Estimates for ideal, clean interfaces

{"formula": "Fm-3m SrS(100) on R-3m NaLuS2(10-14)", "xc": "ML-predicted r²SCAN+rVV10", "work of separation [J/m²]": 0.4}
{"formula": "Sr(001) on CaCO3(10−14)", "xc": "ML-predicted r²SCAN+rVV10", "remark": "this method failed a lab check: a work of adhesion's change between two substrates", "work of separation [J/m²]": 0.5}
{"formula": "Al(111) on Ti-terminated Ti2GaC(0001)", "xc": "ML-predicted r²SCAN+rVV10", "remark": "this method has passed no lab check, and failed one on pairs that react", "work of separation [J/m²]": 3.7}
{"formula": "CoAsS(010)/Ba3GeO(010) stack", "xc": "ML-predicted r²SCAN+rVV10", "work of separation [J/m²]": 1.2}